Formula; Functional; Remark; Electron barrier [eV]
Ti₃Pt₅ deposited on AlSb(001); ML-r2SCAN with HSE06 band edges; this method failed a lab check; 1.03
Ti₂Ga deposited on Si(111), with interfacial Pt; ML-r2SCAN with HSE06 band edges; this method failed a lab check; 0.43
ZrMo₂ deposited on InAlAs₂(001); ML-r2SCAN with HSE06 band edges; this method failed a lab check; 0.47
TaPd₂ deposited on 6H-SiC(0001̄); ML-r2SCAN with HSE06 band edges; this method failed a lab check; 1.06
IrGa deposited on H-terminated diamond(111); ML-r2SCAN with HSE06 band edges; this method failed a lab check; 4.78
TiB deposited on 6H-SiC(0001); ML-r2SCAN with HSE06 band edges; this method failed a lab check; 0.74
ErS deposited on Ge(110); ML-r2SCAN with HSE06 band edges; "this method failed a lab check; 4f levels left out"; 0.77
ZrZn₂ deposited on Ge(001); ML-r2SCAN with HSE06 band edges; this method failed a lab check; 0.42
Ru₂Si deposited on Ge(110); ML-r2SCAN with HSE06 band edges; this method failed a lab check; 0.54
ZrNi₂Ga deposited on 3C-SiC(001); ML-r2SCAN with HSE06 band edges; this method failed a lab check; 0.56
Cr₃Ga deposited on c-BN(001); ML-r2SCAN with HSE06 band edges; this method failed a lab check; 3.23
Nb₃Ir deposited on Si(001); ML-r2SCAN with HSE06 band edges; this method failed a lab check; 0.40